At the ML-r²SCAN level, Ac4 Ag7 Au1 F20 (space group P-1) shows an electronic permittivity of 3.04.
According to ML-r2SCAN and r2SCAN+rVV10, S2 Se3 Sr6 Te1 (space group C2/m) has an electronic permittivity of 4.75.
According to ML-r2SCAN and r2SCAN+rVV10, LaAlTe3 (space group Fmmm) has an electronic permittivity of 8.8.
According to ML-HSE, Br1 F4 Fr1 (space group Immm) has an electronic permittivity of 2.37.
At the ML-r²SCAN level, Ni2 O4 Sc1 (space group R3) shows an electronic permittivity of 8.5.
According to ML-HSE, O4 Rb1 Tc1 (space group Pbcn) has an electronic permittivity of 2.56.
According to ML-r2SCAN and HSE06, Al15 Be1 Hf7 O40 V1 (space group P1) has an electronic permittivity of 3.54.
According to ML-r²SCAN, Ba1 Lu1 O12 Sn1 V3 (space group C2221) has an electronic permittivity by r2SCAN of 3.62.